Neural-network predictions for known or invented materials (not simulated directly)

Calculations on amorphous Mg–Y–Ga–Ti–O (14 at.% Mg, 13.5 at.% Y, 12.3 at.% Ga, 2.5 at.% Ti and 57.7 at.% O) with ML-r2SCAN with HSE06's shift (remark: a learned potential made the glass; this method failed a lab check) yield a predicted Tauc gap of 4.6 eV.
Calculations on amorphous S29Sc71 with ML-r2SCAN with HSE06's shift (remark: a learned potential made the glass; this method failed a lab check) yield a predicted Tauc gap of 3.0 eV.
Calculations on amorphous Y–Si–Lu–Hf–O (13.7 at.% Y, 9.3 at.% Si, 8.9 at.% Lu, 5.2 at.% Hf and 62.9 at.% O) with ML-r2SCAN with HSE06's shift (remark: a learned potential made the glass; this method failed a lab check) yield a predicted Tauc gap of 5.8 eV.
With ML-r2SCAN with HSE06's shift, we obtain for amorphous Bi66P34 oxide (remark: a learned potential made the glass; this method failed a lab check) a predicted Tauc gap of 3.9 eV.
With ML-r2SCAN with HSE06's shift, we obtain for amorphous Si89Al11 oxynitride with 5% N (remark: a learned potential made the glass; this method failed a lab check) a predicted Tauc gap of 6.9 eV.
Calculations on amorphous La–Hf–Ti–O–N (14.4 at.% La, 13.2 at.% Hf, 12.4 at.% Ti, 34.2 at.% O and 25.8 at.% N) with ML-r2SCAN with HSE06's shift (remark: a learned potential made the glass; this method failed a lab check) yield a predicted Tauc gap of 3.2 eV.
With ML-r2SCAN with HSE06's shift, we obtain for amorphous Al–Lu–Hf–O (20 at.% Al, 15.3 at.% Lu, 3.9 at.% Hf and 60.8 at.% O) (remark: a learned potential made the glass; this method failed a lab check) a predicted Tauc gap of 5.6 eV.
With ML-r2SCAN with HSE06's shift, we obtain for amorphous Nb–O–N (30.1 at.% Nb, 59.4 at.% O and 10.5 at.% N) (remark: a learned potential made the glass; this method failed a lab check) a predicted Tauc gap of 3.5 eV.
With ML-r2SCAN with HSE06's shift, we obtain for amorphous Si–Zr–O (24.7 at.% Si, 8.7 at.% Zr and 66.7 at.% O) (remark: a learned potential made the glass; this method failed a lab check) a predicted Tauc gap of 5.9 eV.
With ML-r2SCAN with HSE06's shift, we obtain for amorphous Ge12S68Te20 (remark: a learned potential made the glass; this method failed a lab check) a predicted Tauc gap of 1.4 eV.
With ML-r2SCAN with HSE06's shift, we obtain for amorphous GeSbTe (atomic ratio Ge:Sb:Te = 33:23:44) (remark: a learned potential made the glass; this method failed a lab check) a predicted Tauc gap of 0.4 eV.
With ML-r2SCAN with HSE06's shift, we obtain for amorphous B54Te42P4 oxide (remark: a learned potential made the glass; this method failed a lab check) a predicted Tauc gap of 3.9 eV.
With ML-r2SCAN with HSE06's shift, we obtain for amorphous Lu–Zr–O–N (26.1 at.% Lu, 12.8 at.% Zr, 53.8 at.% O and 7.3 at.% N) (remark: a learned potential made the glass; this method failed a lab check) a predicted Tauc gap of 4.0 eV.
Calculations on amorphous Hf–Al–O–N (27.8 at.% Hf, 9.3 at.% Al, 49.7 at.% O and 13.2 at.% N) with ML-r2SCAN with HSE06's shift (remark: a learned potential made the glass; this method failed a lab check) yield a predicted Tauc gap of 4.1 eV.
With ML-r2SCAN with HSE06's shift, we obtain for amorphous Si–Mg–O–N (32.7 at.% Si, 4.5 at.% Mg, 49 at.% O and 13.8 at.% N) (remark: a learned potential made the glass; this method failed a lab check) a predicted Tauc gap of 5.8 eV.
With ML-r2SCAN with HSE06's shift, we obtain for amorphous Sc–Nb–O (29.2 at.% Sc, 7.7 at.% Nb and 63.1 at.% O) (remark: a learned potential made the glass; this method failed a lab check) a predicted Tauc gap of 4.6 eV.
With ML-r2SCAN with HSE06's shift, we obtain for amorphous Pb–Zn–O (29.5 at.% Pb, 20.5 at.% Zn and 50 at.% O) (remark: a learned potential made the glass; this method failed a lab check) a predicted Tauc gap of 2.6 eV.
Calculations on amorphous CoSe (atomic ratio Co:Se = 8:92) with ML-r2SCAN with HSE06's shift (remark: a learned potential made the glass; this method failed a lab check) yield a predicted Tauc gap of 1.4 eV.
With ML-r2SCAN with HSE06's shift, we obtain for amorphous W23Se77 (remark: a learned potential made the glass; this method failed a lab check) a predicted Tauc gap of 1.7 eV.
With ML-r2SCAN with HSE06's shift, we obtain for amorphous AlScAg (atomic ratio Al:Sc:Ag = 67:26:7) (remark: a learned potential made the glass; this method failed a lab check) a predicted Tauc gap of 2.5 eV.
With ML-r2SCAN with HSE06's shift, we obtain for amorphous Al50Ca27B23 oxide (remark: a learned potential made the glass; this method failed a lab check) a predicted Tauc gap of 6.0 eV.
With ML-r2SCAN with HSE06's shift, we obtain for amorphous GaTeSe (atomic ratio Ga:Te:Se = 9:40:51) (remark: a learned potential made the glass; this method failed a lab check) a predicted Tauc gap of 0.8 eV.
With ML-r2SCAN with HSE06's shift, we obtain for amorphous Ta–Al–O–N (28.7 at.% Ta, 3.2 at.% Al, 51.1 at.% O and 17 at.% N) (remark: a learned potential made the glass; this method failed a lab check) a predicted Tauc gap of 3.6 eV.
Calculations on amorphous Al–Hf–Y–O (22.9 at.% Al, 12.4 at.% Hf, 2.3 at.% Y and 62.5 at.% O) with ML-r2SCAN with HSE06's shift (remark: a learned potential made the glass; this method failed a lab check) yield a predicted Tauc gap of 5.8 eV.